Calculated results with some random noise added

## monoclinic HfO2 (P21/c), nearest-neighbour configuration of Al on the Hf sublattice and Si substituting for Hf
approximate HSE06 results
E_B (neutral): 1.65 eV